Estimates for ideal, clean interfaces

| Formula | Theory | Work of separation [J/m²] |
|---|---|---|
| Pm-3m HoTl(110) on Pnma Nb2C(100) | ML-estimated r2SCAN+rVV10 | 3.11 |
| Cmc21 Sr2Nb2O7(010) on F-43m ZnSe(110) | ML-estimated r2SCAN+rVV10 | 0.77 |